Machine-learning estimates, not calculations

{"compound": "Al(111)/SnO2(101) interface", "method": "ML-predicted r²SCAN+rVV10", "remark": "this method failed a lab check: a work of adhesion's change between two substrates", "work of separation [J/m²]": 3.51}
{"compound": "NbTe2(10-1) (C2/m) on TiGa3(112) (I4/mmm)", "method": "ML-predicted r²SCAN+rVV10", "work of separation [J/m²]": 0.88}
{"compound": "Nb(111) (Im-3m) on BiOCl(001) (P4/nmm)", "method": "ML-predicted r²SCAN+rVV10", "remark": "this method failed a lab check: work of separation", "work of separation [J/m²]": 1.1}
{"compound": "ZrSe2(0001) (P-3m1) on BeO(11-20) (P6_3mc)", "method": "ML-predicted r²SCAN+rVV10", "work of separation [J/m²]": 0.28}
{"compound": "Ge(110) (Fd-3m) on SmSF(001) (P4/nmm)", "method": "ML-predicted r²SCAN+rVV10", "work of separation [J/m²]": 0.76}
{"compound": "In(001) (I4/mmm) on TiNb3O6(10-11) (R-3)", "method": "ML-predicted r²SCAN+rVV10", "remark": "this method failed a lab check: work of separation", "work of separation [J/m²]": 0.65}
{"compound": "Ag2GeS3(100) (Cmc2_1) on HfO2(110) (Pca2_1)", "method": "ML-predicted r²SCAN+rVV10", "work of separation [J/m²]": 0.7}
{"compound": "LaGa2(10-11) (P6/mmm) on Hf(0001) (P6_3/mmc)", "method": "ML-predicted r²SCAN+rVV10", "work of separation [J/m²]": 2.83}